Approximate values: calculated results with some random noise added.

The approximate r²SCAN+rVV10 result for the work of interfacial separation of tetragonal AlGaAs2(100) [zincblende (110)] on a rhombohedral CaPdF6(01-12) substrate is 4.03 J/m2.
The association energy (positive if bound) for (Al_Hf-F_O)[+] from Al_Hf[0] + F_O[+] that approximate hybrid DFT (HSE06) assigns to an Al_Hf-F_O pair in polar orthorhombic HfO2 (Pca2_1, orthorhombic) is about 0.2 eV.
The conduction band offset Ec(SrMg2Sb2) − Ec(ZrSe3) that approximate r²SCAN+rVV10 with HSE06 band edges assigns to trigonal SrMg2Sb2(10-11) on top of monoclinic ZrSe3(001) is about 0.82 eV.
Density functional theory with approximate DFT (r2SCAN) puts the ε(+/-) − Ev for interstitial H in 3C-SiC (F-43m) at about 1.6 eV.
Property: association energy (positive if bound) for neutral defects; system: Al on Ga's site next to a vacancy of O in beta-Ga2O3 (C2/m); approximate hybrid DFT (HSE06) value: about 0.04 eV.
What does approximate DFT (r2SCAN) give for the ε(2-/4-) − Ev of a Hf_Ge-V_Ge pair in alpha-quartz GeO2 (remark: Hf_Ge–v_Ge(-2) can rearrange into a lower defect; Hf_Ge–v_Ge(-4) may not be converged)? 3.31 eV.
Note on interstitial O at the Ge/Si0.25Ge0.75(001) interface (1.59×10¹⁴/cm²) (remark: the alloy is an ordered stand-in): dopant energy at the interface relative to that in bulk Si0.25Ge0.75 with approximate hybrid DFT (HSE06) is 0.0 eV.
Result for La migration by the vacancy mechanism in In2O3 (Ia-3, bixbyite, on In's site, paired with a vacancy of In, charge -3), approximate hybrid DFT (HSE06) level, highest transition state energy for dopant hopping: about 1.8 eV.
According to approximate hybrid DFT (HSE06), the solute segregation energy ΔE_seg referenced to a bulk-like site in Si for an interstitial oxygen impurity at the film-substrate interface of Si0.5Ge0.5 on Si(111) (1.95×10¹⁴/cm²) (remark: the alloy is an ordered stand-in) equals about -0.4 eV.
If approximate HSE06+SOC is used for In0.25Ga0.75As0.3125P0.6875/In0.25Al0.75P on GaAs(001), the resulting conduction band offset Ec(In0.25Al0.75P) − Ec(In0.25Ga0.75As0.3125P0.6875) is -0.1 eV.
With the approximate r²SCAN (Ansatz, on VASP's structure) functional, the ΔSBH for electrons for the indium dopant replacing silicon at film site 1, next to 4 Ti and 3 Si atoms, in sample 3 of an amorphous Ti0.50Si0.50 contact to silicon works out to about -0.01 eV.
With the approximate hybrid DFT (HSE06) functional, the metastable Ec − ε(+/0) for a V_O-H_i pair in cuprite (Cu2O) (remark: the atom fills the vacancy) works out to 0.88 eV.
The short answer is that the approximate HSE06+SOC conduction band offset Ec(In0.4375Al0.5625P) − Ec(In0.1875Ga0.8125P) for In0.1875Ga0.8125P/In0.4375Al0.5625P on GaAs(110) is 0.04 eV.
Method: approximate hybrid DFT (HSE06); property: association energy (positive if bound) for neutral defects; structure: Na on Zn's site next to interstitial Zn in wurtzite ZnO (P63mc) (remark: Na_Zn–Zn_i(+1) has rearranged away from the named sites; a level of Na_Zn may be missing); value: about 4.8 eV.
For migration of the Nb_Sn–V_Sn pair in rutile O2Sn (3- charge state), approximate DFT (r2SCAN) gives the migration energy along [0 0 1] as about 3.7 eV.
